Estimates, from a fitted model

ML-estimated highest Γ-point phonon frequency [cm⁻¹]
La3Ga5O12 769
YbBiO3 614
Ce7B8 624
PtSe1.6O0.4 416
AsSCl 405
Ga2TeS2 (space group I41md, #109) 382
Ba2LuNbO6 (space group P21/c) 806
NaIrH2CO5 2632
K2Lu2O10Ti3 848
KSbCl6 341
Cl6HfZn 362
B6Ba2FLi3O12 (space group P63/m, #176) 1494
GaVTeO6 964
C16H8I2Br2O2 (space group P21/c, #14) 3265
BaBiS3 305
In4Ga3I12 206
TlSn2Br5 164
Os0.79Sn0.21O2 785
palladium pernitride 1139
Li2PdN2 777
Sr2AgCuF8 516
Gd6MoO12 758
BaGeS3 449
La1.98Ce0.02O3 481
Co3Ge2Se2 326
Cs3.93Al1.07SeO6 859
SnBiI (space group P4/nmm) 130
NdFeAs0.9P0.1O (space group P4/nmm) 483
Sr2Pr2ZnGa4Te12 233
C6I4O2 1817
Be0.23Mg0.77O 696
SrGa2S4 411